# Approximate values from a learned model for known or invented materials

AgInTeS (space group Cc), Sn$_{In}$ defect by ML-HSE06 (remark: further charges may be stable) => ε(0/+) − E$_v$ 1.11 eV